Learned estimates of DFT results (not first-principles results).

[ML-DFT (r2SCAN)] AgTe3Se4N (Pbca): m*h,∥c = 1.8 m₀
[ML-r²SCAN+U and HSE06] Zr2WO6 (P42/nmc): ionic dielectric constant = 29
[ML-r²SCAN with spin–orbit coupling] C16H12IMnN2O3S (P-1): r2SCAN band gap with spin-orbit coupling = 1.9 eV
[ML-r²SCAN+rVV10] KMgF3 (100) (Pm-3m) on top of Bi2GeO5 (110) (Cmc21): interface dipole potential = 0.7 eV
[ML-r²SCAN with HSE06 band edges] Zr3In/Si (110), with N segregated at the interface (remark: this method failed a lab check): Schottky barrier Φp = 0.8 eV
[ML-DFT (r2SCAN)] gold hydride (Au3H2) (P-3m1): DOS at the Fermi level = 0.17 per eV per atom
[ML-hybrid DFT (HSE06)] thallium niobium oxide (TlNb3O8) (P63/mmc): predicted Eg^dir = 3.7 eV
[ML-r²SCAN+U] Mg4NiO4(OH)2 (R-3m): vibrational contribution to the free energy at 200 K = 104 meV atom⁻¹
[ML-r²SCAN+rVV10] Ca5As3H (P63/mcm): energy of the next conduction band above the lowest one = 0.0 eV
[ML-DFT (r2SCAN)] TaTi2ZnMo3Se9 (R-3m): fractional change in magnetic moment per fractional change in volume = 2.1
[ML-hybrid DFT (HSE06)] germanium arsenide (C2/m), (1 0 1) face, from the bulk band edges: E_vac − E_CBM = 4.0 eV
[ML-DFT (r2SCAN)] NiCoSnF6 (P312): highest shear-mode piezoelectric charge coefficient = 19 pC/N